Surrogate-model predictions

## alpha-aluminum oxide (R-3c), pair made of a germanium atom occupying an aluminum lattice site and an interstitial manganese atom
estimated HSE06 results
remark: shallow levels aren't counted
(+/2+) charge transition level above the VBM: 4.6 eV

## wurtzite ZnO (P63mc), Zr on Zn's site next to a vacancy of O
surrogate HSE06 results
remark: shallow levels aren't counted
(2+/4+) charge transition level above the VBM: 0.85 eV

## polar orthorhombic hafnia (Pca21), pair made of a fluorine atom occupying an oxygen lattice site and a sulfur atom occupying an oxygen lattice site
estimated HSE06 results
remark: shallow levels aren't counted
(3−/−) charge transition level above the VBM: 5.82 eV

## wurtzite gallium(III) nitride (P63mc), pair made of a cadmium atom occupying a gallium lattice site and an interstitial nickel atom
ML-estimated HSE06 results
pair binding energy (> 0 is attractive) for Cd_{Ga}[−] + Ni_{i}[0] ⇌ (Cd_{Ga}–Ni_{i})[−]: 0.33 eV

## wurtzite AlN (P63mc), Fe on Al's site next to Se on N's site
surrogate HSE06 results
remark: shallow levels aren't counted
(+/2+) charge transition level above the VBM: 0.15 eV

## tetragonal germania (GeO2) (P42/mnm), diffusion of oxygen-site carbon via oxygen vacancies, rutile, doubly negative
ML-predicted r²SCAN results
migration barrier: 3.52 eV

## monoclinic zirconium dioxide (P21/c), pair made of an yttrium atom occupying a zirconium lattice site and an interstitial chlorine atom
ML-predicted HSE06 results
remark: shallow levels aren't counted
(+/2+) charge transition level above the VBM: 0.52 eV

## 4H-silicon carbide, pair made of a carbon vacancy defect and an interstitial cobalt atom
estimated HSE06 results
remark: shallow levels aren't counted
(2+/3+) charge transition level above the VBM: 0.38 eV

## α-quartz SiO2 (P3221), Ba on Si's site next to interstitial Cu
ML-estimated HSE06 results
remark: shallow levels aren't counted
(−/0) charge transition level above the VBM: 2.95 eV

## β-silicon nitride, pair made of a barium atom occupying a silicon lattice site and a carbon atom occupying a nitrogen lattice site
surrogate HSE06 results
pair binding energy (> 0 is attractive) for neutral defects: 1.78 eV